A fitted model's guesses for materials that may not exist:

| Formula | Symmetry | Functional | F_vib including zero-point energy at 600 K [meV/atom] |
|---|---|---|---|
| YNaO2 | R-3m | ML-r2SCAN | -72 |
| yttrium orthoniobate (YNbO4) | C2/m | ML-r2SCAN | -50 |
| Ce3CdCrS7 | P63 | ML-r2SCAN | -146 |
| KTmO2 | Pm | ML-r2SCAN | -95 |
| lithium yttrium tetraphosphate (LiYP4O12) | C2/c | ML-r2SCAN | 9 |
| Cs4RbLiGa2F12 | R-3m | ML-r2SCAN | -143 |
| GaTc4P2 | P42/mnm | ML-r2SCAN | -113 |
| Rb3TiVPtO8 | P3 | ML-r2SCAN | -87 |
| LiBr·2H2O | P21/c | ML-r2SCAN | 73 |
| MgAl2HfN4 | R-3m | ML-r²SCAN+rVV10 | -4 |
| InAl3Te6 | P4212 | ML-r²SCAN+rVV10 | -196 |
| sodium tetrafluoroaurate(III) (NaAuF4) | C2/c | ML-r2SCAN | -111 |
| neodymium lithium tetraphosphate (LiNdP4O12) | C2/c | ML-r2SCAN | 6 |
| ScSrTe3 | P-31m | ML-r²SCAN+rVV10 | -228 |
| Sr6Zr2Ge3Se8S8 | P21/m | ML-r²SCAN+rVV10 | -171 |
| La16GeSi23O72 | Cm | ML-r2SCAN | -21 |
| Ba2GeBi6Te2S11 | Fmm2 | ML-r²SCAN+rVV10 | -196 |
| ferrobustamite (CaFe(SiO3)2) | - | ML-r²SCAN+U | -10 |
| WMoTeSeS2 | P3m1 | ML-r²SCAN+rVV10 | -113 |
| NiPdS3 | R-3 | ML-r²SCAN+U | -102 |
| TiV2Sn | Ama2 | ML-r²SCAN+rVV10 | -136 |
| ZnCl2 | I41/acd | ML-r²SCAN+rVV10 | -169 |
| MgZn4Sn2 | I4/mcm | ML-r2SCAN | -213 |
| C10H7Cl2NO | P-1 | ML-r²SCAN+rVV10 | 121 |